Rough figures, taken from calculations and perturbed at random.

The approximate DFT-HSE06 functional places the binding energy of the complex for EF at the CBM (energy cost of separating the pair) for the Cl_O–Nb_Zr complex in monoclinic zirconium(IV) oxide (P2_1/c, monoclinic) at 0.6 eV.
The binding energy of the complex for EF at the VBM (energy cost of separating the pair) obtained with approximate DFT-HSE06 for the Mo_W–V_S complex in 2H-tungsten(IV) sulfide (P6_3/mmc, hexagonal) is 0.03 eV.
Question: For the Be_In–Zn_In complex in cubic indium monophosphide (F-43m, cubic), what is the binding energy of the complex for Be_In^{-1} + Zn_In^{-1} ⇌ (Be_In-Zn_In)^{-2} (energy cost of separating the pair) in approximate DFT-HSE06? Answer: about -0.51 eV.
Approximate DFT-HSE06 | the C_O–Cl_O complex in corundum (aluminum(III) oxide) (remark: C_O–Cl_O(+4) may not be converged; the host may rearrange around C_O–Cl_O(+4)) | binding energy of the complex for C_O^{+3} + Cl_O^{+1} ⇌ (C_O-Cl_O)^{+4} (energy cost of separating the pair) | -0.7 eV
Checked the approximate PBE0 binding energy of the complex for Hf_In^{+1} + V_Ga^{0} ⇌ (Hf_In-V_Ga)^{+1} (energy cost of separating the pair) for the Hf_In–V_Ga complex in monoclinic indium gallium zinc oxide (InGaZnO4) (P2/m, monoclinic, ordered mixed crystal) (remark: the host may rearrange around Hf_In–v_Ga(+1); Hf_In–v_Ga can rearrange into a lower defect; the host may rearrange around v_Ga(0); v_Ga can rearrange into a lower defect) and got 0.25 eV.
For the C_Ga–O_N complex in hexagonal gallium mononitride, we find the approximate DFT-r2SCAN binding energy of the complex for C_Ga^{+1} + O_N^{+1} ⇌ (C_Ga-O_N)^{+2} (energy cost of separating the pair) to be about 0.94 eV.
Approximate DFT-HSE06 predicts the binding energy of the complex for EF at midgap (energy cost of separating the pair) for the As_Si–H_i complex in alpha-quartz silicon(IV) oxide (P3_221, trigonal) to be 2.05 eV.
System: the C_O–S_O complex in beta-gallium sesquioxide (C2/m, monoclinic) (remark: the host may rearrange around C_O(+2)); functional: approximate DFT-r2SCAN; binding energy of the complex for C_O^{+2} + S_O^{0} ⇌ (C_O-S_O)^{+2} (energy cost of separating the pair): 0.9 eV.
Using approximate DFT-r2SCAN, we find that the binding energy of the complex for Al_La^{0} + V_O^{+2} ⇌ (Al_La-V_O)^{+2} (energy cost of separating the pair) for the Al_La–V_O complex in hexagonal lanthanum sesquioxide (P-3m1, trigonal) is 0.43 eV.
The binding energy of the complex for Nb_W^{-1} + H_i^{+1} ⇌ (Nb_W-H_i)^{0} (energy cost of separating the pair) for Nb on W's site next to interstitial H in 2H-WS2 (P63/mmc), according to approximate DFT-HSE06, is about 1.1 eV.
Our approximate PBE0 estimate of the binding energy of the complex for Si_In^{+1} + F_i^{-1} ⇌ (Si_In-F_i)^{0} (energy cost of separating the pair) for the Si_In–F_i complex in bixbyite diindium trioxide (remark: Si_In–F_i(0) is lower with its parts further apart; Si_In–F_i can rearrange into a lower defect; F_i can rearrange into a lower defect) is about 0.66 eV.
The approximate DFT-HSE06 result for the binding energy of the complex for EF at midgap (energy cost of separating the pair) of the Sb_Si–Si_i complex in diamond cubic elemental silicon (Fd-3m, cubic) (remark: Sb_Si–Si_i(+1) is lower with its parts further apart) is about -0.55 eV.
Checked the approximate DFT-HSE06 binding energy of the complex for Fermi level at the host's own trapped hole's level (energy cost of separating the pair) for the W_In–Zr_In complex in bixbyite diindium trioxide (Ia-3, cubic) and got about -0.98 eV.
The table lists the approximate PBE0 binding energy of the complex for Zn_In^{-1} + V_In^{-3} ⇌ (Zn_In-V_In)^{-4} (energy cost of separating the pair) for Zn on In's site next to a vacancy of In in bixbyite In2O3 (Ia-3) (remark: Zn_In–v_In(-4) may not be converged) as about -1.01 eV.
Evaluating the binding energy of the complex for Hf_Al^{+1} + Si_Al^{+1} ⇌ (Hf_Al-Si_Al)^{+2} (energy cost of separating the pair) for the Hf_Al–Si_Al complex in alpha-aluminum(III) oxide (R-3c, rhombohedral) with approximate DFT-HSE06 gives about -0.56 eV.
Method: approximate PBE0; property: binding energy of the complex for Ti_Si^{-1} + H_i^{+1} ⇌ (Ti_Si-H_i)^{0} (energy cost of separating the pair); structure: the Ti_Si–H_i complex in β-trisilicon tetranitride (P6_3/m, hexagonal); value: about 0.8 eV.
What does approximate DFT-HSE06 give for the binding energy of the complex for EF at the CBM (energy cost of separating the pair) of the B_Si–P_Si complex in β-carborundum? about 0.17 eV.
